Calculated results with some random noise added

compound, space group, case, theory, remark, result
GaN, -, As_N–Ca_Ga pair, approximate hybrid DFT (HSE06), As_N–Ca_Ga can rearrange into a lower defect, complex binding energy for (As_N-Ca_Ga)⁰ formed from As_N⁰ + Ca_Ga⁰ (energy released on pairing) -0.08 eV
monoclinic HfO2, -, La_Hf–Y_Hf pair, approximate hybrid DFT (HSE06), the host may rearrange around La_Hf–Y_Hf(+1); a lower state of La_Hf–Y_Hf(+1) may be missing; the host may rearrange around La_Hf(+1), complex binding energy for (La_Hf-Y_Hf)⁺ formed from La_Hf⁺ + Y_Hf⁰ (energy released on pairing) 1.49 eV
ZnSe, -, Al_Zn–V_Se pair, approximate hybrid DFT (HSE06), -, complex binding energy for (Al_Zn-V_Se)³⁺ formed from Al_Zn⁺ + V_Se²⁺ (energy released on pairing) -2 eV
HfZrO4, Pc, "Ga_Hf–Ta_Hf pair, chemically ordered alloy", approximate hybrid DFT (HSE06), -, complex binding energy for (Ga_Hf-Ta_Hf)⁺ formed from Ga_Hf⁰ + Ta_Hf⁺ (energy released on pairing) 0.53 eV
AlN, -, O_N–O_N pair, approximate hybrid DFT (HSE06), -, complex binding energy for (O_N-O_N)⁰ formed from O_N⁻ + O_N⁺ (energy released on pairing) 0.98 eV
tetragonal SrTiO3, I4/mcm, Na on Sr's site next to Sc on Ti's site, approximate hybrid DFT (HSE06), "sensitive to the host's soft mode; the perfect host can distort, which the reference lacks; the host may rearrange around Na_Sr–Sc_Ti(0)", complex binding energy for (Na_Sr-Sc_Ti)⁰ formed from Na_Sr⁻ + Sc_Ti⁻ + 2 h⁺ (energy released on pairing) 0.4 eV
A-La2O3, -, F_O–Zr_La pair, approximate hybrid DFT (HSE06), a level of Zr_La(0) may be missing, complex binding energy for (F_O-Zr_La)⁺ formed from F_O⁺ + Zr_La⁰ (energy released on pairing) -0.23 eV
HfSiO4, I41/amd, F on O's site next to N on O's site, approximate hybrid DFT (HSE06), -, complex binding energy for (F_O-N_O)⁰ formed from F_O⁺ + N_O⁻ (energy released on pairing) 0.54 eV
wurtzite ZnO, P63mc, N on O's site next to Na on Zn's site, approximate hybrid DFT (HSE06), a level of Na_Zn may be missing, complex binding energy for neutral defects (energy released on pairing) 0.73 eV
β-Ga2O3, C2/m, Be_Ga–Hf_Ga pair, approximate hybrid DFT (HSE06), -, complex binding energy for (Be_Ga-Hf_Ga)⁰ formed from Be_Ga⁻ + Hf_Ga⁺ (energy released on pairing) 0.43 eV
cubic Sc2O3, Ia-3, Mg_Sc–Mg_Sc pair, approximate hybrid DFT (HSE06), -, complex binding energy for (Mg_Sc-Mg_Sc)²⁻ formed from Mg_Sc⁻ + Mg_Sc⁻ (energy released on pairing) -0.39 eV
α-Al2O3, R-3c, C on O's site next to C on O's site, approximate hybrid DFT (HSE06), a level of C_O–C_O may be missing, complex binding energy for (C_O-C_O)⁰ formed from C_O⁰ + C_O⁰ (energy released on pairing) 3.8 eV